# Machine-learning estimates for possibly hypothetical materials

formula, method, remark, result
"junction between In0.125Al0.75Ga0.125N and In0.25Al0.75N, coherently strained to (0001)-oriented GaN", ML-HSE06+SOC, this method failed a lab check, valence-band offset (In0.125Al0.75Ga0.125N minus In0.25Al0.75N) -0.21 eV
"junction between Si0.46875Ge0.53125 and Si, coherently strained to (001)-oriented Si0.4375Ge0.5625", ML-HSE06+SOC, this method failed a lab check, valence-band offset (Si0.46875Ge0.53125 minus Si) 0.28 eV
In0.6875Ga0.3125As/Al0.25Ga0.75As0.5Sb0.5 on InP(001), ML-HSE06+SOC, this method failed a lab check, valence-band offset (In0.6875Ga0.3125As minus Al0.25Ga0.75As0.5Sb0.5) -0.22 eV
"junction between In0.1875Al0.125Ga0.6875As and Al0.6875Ga0.3125As, coherently strained to (001)-oriented GaAs", ML-HSE06+SOC, this method failed a lab check, valence-band offset (In0.1875Al0.125Ga0.6875As minus Al0.6875Ga0.3125As) 0.40 eV
"junction between Zn0.1875Mg0.8125S and Cd0.375Mg0.625S, coherently strained to (110)-oriented InP", ML-HSE06+SOC, this method failed a lab check, valence-band offset (Zn0.1875Mg0.8125S minus Cd0.375Mg0.625S) -0.09 eV
In0.9375Ga0.0625P0.5Sb0.5/InAs on GaSb(110), ML-HSE06+SOC, this method failed a lab check, valence-band offset (In0.9375Ga0.0625P0.5Sb0.5 minus InAs) 0.28 eV
"junction between In0.0625Ga0.9375As0.75Sb0.25 and In0.5Al0.5As0.375P0.625, coherently strained to (001)-oriented In0.375Al0.625As", ML-HSE06+SOC, this method failed a lab check, valence-band offset (In0.0625Ga0.9375As0.75Sb0.25 minus In0.5Al0.5As0.375P0.625) 0.76 eV
"junction between In0.125Ga0.875As and In0.1875Ga0.8125As, coherently strained to (001)-oriented AlAs0.8125Sb0.1875", ML-HSE06+SOC, this method failed a lab check, valence-band offset (In0.125Ga0.875As minus In0.1875Ga0.8125As) 0.02 eV
Hg0.0625Cd0.375Mg0.5625S/GaAs on Cd0.4375Mg0.5625S(001), ML-HSE06+SOC, this method failed a lab check, valence-band offset (Hg0.0625Cd0.375Mg0.5625S minus GaAs) -1.87 eV
"junction between GaAs0.5Sb0.5 and AlAs0.5625P0.4375, coherently strained to (001)-oriented AlAs0.4375P0.5625", ML-HSE06+SOC, this method failed a lab check, valence-band offset (GaAs0.5Sb0.5 minus AlAs0.5625P0.4375) 1.54 eV
"junction between Al0.3125Ga0.6875As and Al0.5Ga0.5As0.6875P0.3125, coherently strained to (001)-oriented GaAs0.3125P0.6875", ML-HSE06+SOC, this method failed a lab check, valence-band offset (Al0.3125Ga0.6875As minus Al0.5Ga0.5As0.6875P0.3125) 0.31 eV
GaAs/AlAs0.8125Sb0.1875 on InP(001), ML-HSE06+SOC, this method failed a lab check, valence-band offset (GaAs minus AlAs0.8125Sb0.1875) 0.40 eV